Estimates from a network trained on simulations for real and hypothetical materials (not first-principles results).

antimony trisulfide (Sb2S3) (P21/c, No. 14), Se on the Sb site by ML-r2SCAN+rVV10 with HSE06 band edges (remark: further charges may be stable) → transition level above valence band (+1/0) 1.12 eV